Estimated by a model fitted to DFT

| Formula | Theory | Remark | Ideal work of separation [J/m2] |
|---|---|---|---|
| Ga2S3(010) (Cc) covered by Bi2Ru2O7(111) (Fd-3m) | surrogate r²SCAN+rVV10 | this method failed a lab check: work of separation | 0.87 |
| LaSb5O12(10-14) (R-3m) covered by TiNiSn(110) (F-43m) | surrogate r²SCAN+rVV10 | - | 2.69 |
| CuAu(110) (P4/mmm) covered by PtTe(0001) (R-3m) | surrogate r²SCAN+rVV10 | - | 1.35 |
| ZnSnP2(100) (I-42d) covered by MgBe2N2(10-11) (P-3m1) | surrogate r²SCAN+rVV10 | - | 0.43 |
| V(110) on NbB(010) (CrB structure) | surrogate r²SCAN+rVV10 | this method has passed no lab check, and failed one on pairs that react | 4.7 |
| YGe3(010) (Cmcm) covered by Ti6Ge5(010) (Ibam) | surrogate r²SCAN+rVV10 | - | 2.53 |
| CaCd2P2(0001) (P-3m1) covered by ZrO2(001) (P42/nmc) | surrogate r²SCAN+rVV10 | - | 0.91 |
| Cd(0001) (P63/mmc) covered by Tc(10-11) (P63/mmc) | surrogate r²SCAN+rVV10 | - | 2.77 |
| Ir(111) (Fm-3m) covered by NbC(100) (Fm-3m) | surrogate r²SCAN+rVV10 | - | 3.83 |
| Sb2S3(101) (Pnma) covered by ScGe(010) (Cmcm) | surrogate r²SCAN+rVV10 | this method failed a lab check: work of separation | 1.42 |
| NaBr(100) (Fm-3m) covered by Zr3Te(110) (I-4) | surrogate r²SCAN+rVV10 | this method failed a lab check: work of separation | 0.63 |
| TaSi2(0001) (P6422) covered by Th(111) (Fm-3m) | surrogate r²SCAN+rVV10 | - | 3.24 |
| Ni(001) on LiYF4(112) (scheelite structure) | surrogate r²SCAN+rVV10 | this method failed a lab check: a work of adhesion's change between two substrates | 0.69 |
| NbGa3(001) (I4/mmm) covered by MoP2(021) (Cmc21) | surrogate r²SCAN+rVV10 | - | 2.66 |
| CdTe(111)B (F-43m) covered by InS(010) (Pnnm) | surrogate r²SCAN+rVV10 | - | 0.42 |
| LaH2(111) (Fm-3m) covered by MgAu(111) (Pm-3m) | surrogate r²SCAN+rVV10 | - | 1.68 |